ML estimates

We ran ML-r2SCAN+rVV10 on Pb0.57Bi0.27W0.16Ox glass (remark: a learned potential made the glass) and found that its energy of formation is -1.54 eV/atom.
We ran ML-r2SCAN+rVV10 on P0.44La0.34Ge0.22Ox glass (remark: a learned potential made the glass) and found that its energy of formation is -2.80 eV/atom.
We ran ML-r2SCAN+rVV10 on amorphous Si73Zn27 oxide (remark: a learned potential made the glass) and found that its energy of formation is -2.66 eV/atom.
When amorphous Si67Mo33 oxynitride with 66% N is calculated with ML-r2SCAN+rVV10 (remark: a learned potential made the glass), the energy of formation is -1.52 eV/atom.
When Ga–Ge–Te glass (12 at.% Ga, 29 at.% Ge and 59 at.% Te) is calculated with ML-r2SCAN+rVV10 (remark: a learned potential made the glass), the energy of formation is -0.05 eV/atom.
We ran ML-r2SCAN+rVV10 on amorphous Sr56Ni27H17 at 2.060 g/cm³ (remark: a learned potential made the glass) and found that its energy of formation is -0.10 eV/atom.
We ran ML-r2SCAN+rVV10 on Al0.69Ti0.16Si0.15Ox glass (remark: a learned potential made the glass) and found that its energy of formation is -3.19 eV/atom.
When Y-Hf-Si-O-N glass (cation ratio Y:Hf:Si = 68:22:10, N/(N+O) = 0.12) is calculated with ML-r2SCAN+rVV10 (remark: a learned potential made the glass), the energy of formation is -3.49 eV/atom.